amorphous Ta13Te87 by ML-r2SCAN with HSE06's shift (remark: a learned potential made the glass; this method failed a lab check) => estimated Tauc gap 0.7 eV
amorphous Si0.6Y0.36In0.04OxNy (N/(N+O) = 0.3) by ML-r2SCAN with HSE06's shift (remark: a learned potential made the glass; this method failed a lab check) => estimated Tauc gap 4.6 eV
amorphous Hf0.82Ca0.18OxNy (N/(N+O) = 0.62) by ML-r2SCAN with HSE06's shift (remark: a learned potential made the glass; this method failed a lab check) => estimated Tauc gap 3.0 eV
amorphous Ge12Se48Te40 by ML-r2SCAN with HSE06's shift (remark: a learned potential made the glass; this method failed a lab check) => estimated Tauc gap 0.9 eV
amorphous SiO2-WO3 (34 mol% WO3, balance SiO2) by ML-r2SCAN with HSE06's shift (remark: a learned potential made the glass; this method failed a lab check) => estimated Tauc gap 4.5 eV
amorphous Zr89Al11 oxynitride with 44% N by ML-r2SCAN with HSE06's shift (remark: a learned potential made the glass; this method failed a lab check) => estimated Tauc gap 3.2 eV
amorphous Al10Se77Sn13 by ML-r2SCAN with HSE06's shift (remark: a learned potential made the glass; this method failed a lab check) => estimated Tauc gap 1.2 eV
amorphous Te8Se92 by ML-r2SCAN with HSE06's shift (remark: a learned potential made the glass; this method failed a lab check) => estimated Tauc gap 1.3 eV
amorphous Sb16Ag17S57Se10 by ML-r2SCAN with HSE06's shift (remark: a learned potential made the glass; this method failed a lab check) => estimated Tauc gap 1.2 eV
amorphous Zn0.57Zr0.43OxNy (N/(N+O) = 0.79) by ML-r2SCAN with HSE06's shift (remark: a learned potential made the glass; this method failed a lab check) => estimated Tauc gap 2.6 eV
amorphous Mg4P12Se51Te33 by ML-r2SCAN with HSE06's shift (remark: a learned potential made the glass; this method failed a lab check) => estimated Tauc gap 1.0 eV
amorphous La47B32Mg21 oxynitride with 63% N by ML-r2SCAN with HSE06's shift (remark: a learned potential made the glass; this method failed a lab check) => estimated Tauc gap 3.2 eV